Output of a DFT surrogate for materials that may not exist (not simulated directly)

We ran ML-r2SCAN on orthorhombic ZnSrAs2O7 in Ibam and found that its G-modulus is 41.6 GPa.
When La4GaSbN in Cmcm is calculated with ML-PBEsol, the G-modulus is 27.6 GPa.
We ran ML-r2SCAN on Y2Mn3Al in R-3m and found that its G-modulus is 48.8 GPa.
We ran ML-r2SCAN on orthorhombic ZnMg7Ca24O32 in Fmmm and found that its G-modulus is 84 GPa.
We ran ML-r2SCAN+rVV10 on hexagonal K9Cs3P4 in P6_3cm and found that its G-modulus is 7.7 GPa.
We ran ML-r2SCAN on Ce2Os3Si in R-3m and found that its G-modulus is 42.4 GPa.
We ran ML-LDA on tetragonal PtZr2Th15La4 in I4/mmm and found that its G-modulus is 31.6 GPa.
When monoclinic Sn2Mg6NaK2RbO12 in C2/m is calculated with ML-r2SCAN+rVV10, the G-modulus is 69 GPa.
We ran ML-r2SCAN on rhombohedral AlLaGe3 in R3m and found that its G-modulus is 36.6 GPa.
When monoclinic Nb2Sr3As4 in C2/m is calculated with ML-r2SCAN, the G-modulus is 26.8 GPa.
We ran ML-r2SCAN on rhombohedral Y2Ge2Co15 in R-3m and found that its G-modulus is 65 GPa.
We ran ML-r2SCAN on monoclinic Ir3Ta16S3N8 in C2/m and found that its G-modulus is 120 GPa.
We ran ML-PBEsol on hexagonal RhTe6B2 in P-6m2 and found that its G-modulus is 18.3 GPa.
When rhombohedral mercuric fluorosilicate in R-3 is calculated with ML-r2SCAN+rVV10, the G-modulus is 17.7 GPa.
When tetragonal Mo15V5Al12 in I4/mmm is calculated with ML-r2SCAN, the G-modulus is 91 GPa.
We ran ML-r2SCAN on Hg2Be9Te9 in P3m1 and found that its G-modulus is 31.7 GPa.